Neural-network predictions for possibly hypothetical materials (not simulated directly).

ML-r2SCAN+rVV10 with HSE06 band edges gives Pd(001)/SnO(001) (litharge structure) an electron Schottky barrier of 0.01 eV.